Pr2V3Ni5B10 [Cmmm] | ML-r2SCAN meta-GGA | formation energy from the elements: -0.6 eV per atom
Nb10Ag2As3Ru5 [C2/m, No. 12] | ML-r2SCAN meta-GGA | G-modulus: 68 GPa
K2Ba4Sn7Sb2O24 [P-1, No. 2], oxygen-site vacancy (V(O)) | ML-DD-RSH-CAM (remark: further charges may be stable) | (0/-1) level relative to the valence band maximum: 5.4 eV
MgZn2P2 [P-3m1, No. 164] | ML-HSE06 hybrid DFT | predicted band gap: 1.4 eV
BaAl4S7 [Pmn21], La on Ba's site, in the growth that favours it most | ML-r²SCAN with HSE06 band edges (remark: further charges may be stable) | defect formation enthalpy with the Fermi energy at midgap: 0.2 eV
Sr3Ir4Ge4 [Ia-3d], (100) surface | ML-RPBE | H adsorption energy (RPBE): -0.8 eV
amorphous Ga0.8N0.2O1.7/single-layer WS2 interface | ML-r²SCAN with hybrid band edges (remark: a learned potential made the glass; this method failed a lab check) | conduction band offset (Ga0.8N0.2O1.7 relative to WS2): -0.1 eV
Ta2Be [I4/mcm, No. 140] | ML-r2SCAN meta-GGA | intrinsic resistivity at 300 K: 27 μΩ-cm
Be3V2ZnIn2N8 [P-1, No. 2] | ML-HSE06 hybrid DFT | high-frequency dielectric constant: 6.5
(0001) ThCoGaH2 surface [P63/mmc, No. 194] | ML-GGA-PBEsol | E_surf: 1.5 J/m2
SrTiO3–KSbO3 heterointerface, pseudomorphic on LaIn0.25Y0.75O3(001) | an ML model of a dielectric-dependent hybrid + SOC (remark: this method failed a lab check) | valence band offset ΔEv (positive if lower in KSbO3): 0.5 eV
BaBiSbO6 [P312, No. 149], 300 K | ML-r2SCAN meta-GGA | lattice thermal conductivity κ_pure of isotopically pure material: 5 W/(m·K)
(111) FeIr3 surface [Pm-3m, No. 221] | ML-r2SCAN meta-GGA | DFT-r2SCAN H2O adsorption energy: -0.6 eV
Ba0.5Pb0.5Hf0.5Ti0.5O3/SrZr0.5Hf0.5O3 on SrTiO3(001) | an ML model of a dielectric-dependent hybrid + SOC (remark: this method failed a lab check) | valence band offset ΔEv (positive if lower in SrZr0.5Hf0.5O3): 1.1 eV
TiNb4N [I4/mmm, No. 139] | ML-GGA-PBEsol | G-modulus: 51 GPa
a-Se74S20Sn6 | ML-r2SCAN meta-GGA (remark: a learned potential made the glass) | total dielectric constant (electronic + ionic): 8
a-Nb2O5–La2O3–TiO2 (52.4 mol% Nb2O5, 41.7 mol% La2O3, 5.8 mol% TiO2) | ML-r²SCAN+rVV10 (remark: a learned potential made the glass) | elastic modulus (E): 76 GPa
LaSn/amorphous Al2O3 interface | ML-r2SCAN meta-GGA (remark: a learned potential made the glass) | unrelaxed interfacial separation energy per unit area: 2.1 J/m2
CsNdHgSe3 [Cmcm, No. 63], substitutional cobalt on the mercury site (Co(Hg)) | ML-HSE06 hybrid DFT (remark: further charges may be stable; 4f levels left out) | (0/-1) level relative to the valence band maximum: 1.7 eV
Al3Cu3Ga8 [Immm] | ML-r2SCAN meta-GGA | predicted band gap: 0.0 eV
amorphous C61H39 at 2.229 g/cm³ | ML-r²SCAN+rVV10 (remark: a learned potential made the glass) | formation energy per atom (E_form): 0.2 eV per atom
TiCoAuGa [P4mm, No. 99] | ML-r2SCAN meta-GGA | plasma frequency: 4.0 eV
Tl2Y2US6 [C2/m, No. 12] | ML-r²SCAN+rVV10 | average electron effective mass: 7 m0
MgAl2O4 (magnesium aluminium oxide) [P3m1, No. 156], substitutional chlorine on the oxygen site (Cl(O)) | an ML model of the study of a defect (r²SCAN, against HSE06's band edges) (remark: further charges may be stable) | formation energy of the defect with the Fermi level at mid-gap, under growth conditions that favour it: 1.6 eV